formula; symmetry; functional; conduction spin splitting coefficient α [eV Å]
C18H20MnN4O8; #2; ML-r2SCAN+SOC; 0.0000
ordered Rb0.5K0.5AlCl4; #148; ML-r2SCAN+SOC; 0.0000
Ca2GaSbSe5; #36; ML-r2SCAN+SOC; 0.1892
Li16H15N2O4F; #2; ML-r2SCAN+SOC; 0.0000
potassium hexachloropalladate(IV); #225; ML-r2SCAN+SOC; 0.0000
Cs2MgMnAs2; #72; ML-r2SCAN+SOC; 0.0000
LaAl3O6; #15; ML-r2SCAN+SOC; 0.0000
RbInIrO4; #62; ML-r2SCAN+SOC; 0.0000
ordered Cs0.5Rb0.5SH; #6; ML-r2SCAN+SOC; 0.0800
BaCa2ZnF8; P2/m; ML-r2SCAN+SOC; 0.0000
Hg2TeBr2; #166; ML-r2SCAN+SOC; 0.0000
Cs2AgBiF6; Fm-3m; ML-r2SCAN+SOC; 0.0000